Surrogate-model predictions

Pnma Sr₃SiO(100)/Fm3̄m NaBr(110) | surrogate r2SCAN+rVV10 | work of separation 0.46 J/m²
Immm V3B4(001) on Pmmn Ag3Sn(100) | surrogate r2SCAN+rVV10 | work of separation 2.82 J/m²
Pm3̄m TiRu(100)/Pm3̄m VIr₃(100) | surrogate r2SCAN+rVV10 | work of separation 5.91 J/m²
P21/c ZrO2(110) on R-3m Sb2Te2Se(0001) | surrogate r2SCAN+rVV10 | work of separation 0.47 J/m²
I4/mmm Sr₂ZnN₂(001)/F4̄3m ZnS(100) | surrogate r2SCAN+rVV10 | work of separation 1.45 J/m²
Ibam SiS₂(010)/Fm3̄m LiBr(100) | surrogate r2SCAN+rVV10 | work of separation 0.25 J/m²
Pnma PtGe(001)/P6₃/mmc Zn(0001) | surrogate r2SCAN+rVV10 | work of separation 1.66 J/m²
P-4m2 HgCdTe2(100) [zincblende (110)] on Cc Ga2Se3(010) | surrogate r2SCAN+rVV10 | work of separation 0.39 J/m²
W(110) bonded to β-NaFeO2-type MgSiN₂(100) | surrogate r2SCAN+rVV10 (remark: this method failed its lab check) | work of separation 2.58 J/m²
Im3̄m Ra(110)/Pm3̄n Cr₃Si(110) | surrogate r2SCAN+rVV10 | work of separation 1.85 J/m²
P63/mmc Co(0001) on P4/nmm BiOBr(001) | surrogate r2SCAN+rVV10 (remark: this method failed a lab check: work of separation) | work of separation 0.37 J/m²
Fm3̄m Au(100)/P6/mmm BaAg₅(0001) | surrogate r2SCAN+rVV10 | work of separation 2.43 J/m²
P4/mbm V₃B₂(100)/Fmmm Rb₂P₃(001) | surrogate r2SCAN+rVV10 (remark: this method failed a lab check: work of separation) | work of separation 0.74 J/m²
Fd3̄m YNi₂(111)/P6₃/mmc ZrNi₃(0001) | surrogate r2SCAN+rVV10 | work of separation 3.93 J/m²
Pbam Ca₂SnO₄(010)/R3̄ CaPtF₆(011̄2) | surrogate r2SCAN+rVV10 | work of separation 1.23 J/m²
Fm-3m La(110) on Pbca HfO2(010) | surrogate r2SCAN+rVV10 (remark: this method failed a lab check: work of separation) | work of separation 1.65 J/m²